Estimates from a network trained on simulations for materials that may not exist

compound; symmetry; functional; bulk elastic modulus [GPa]
Zn8Tl2Si43P18; C2; ML-r2SCAN; 83